Crystal & Space group & Case & Functional & Result \\
\hline
Os(0001) on YVO4(100) (zircon structure) & - & - & ML-r²SCAN+rVV10 with HSE06 band edges & n-type barrier height 0.59 eV \\
RbBr (100) (Fm$\bar{3}$m)/SiO$_{2}$ (10$\bar{1}$0) (P3$_{2}$21) stack & - & - & ML-r²SCAN+rVV10 with HSE06 band edges & VBM of the film relative to the substrate 1.89 eV \\
Li$_{6}$NBr$_{3}$ & #225 & (100) facet & ML-BEEF-vdW, on RPBE's structures & BEEF-vdW-computed energy of adsorption for CO -0.79 eV \\
Ba$_{3}$PbRu$_{2}$O$_{9}$ & #194 & - & ML-r²SCAN+U and PBEsol+U & optical dielectric constant 8.9 \\